Values estimated by a neural network for real and hypothetical materials (not calculations).

[ML-r2SCAN] Al3Zn2GePd2 (P4/mmm): mean sound velocity vm = 2.46 km/s